Formula	Symmetry	Case	Theory	Remark	Formation energy at the VBM for charge state +1 [eV]
niobium trisulfide	#2	fluorine on the sulfur site, in the growth that favours it most	ML-r²SCAN+rVV10 with HSE06 band edges	further charges may be stable	0.58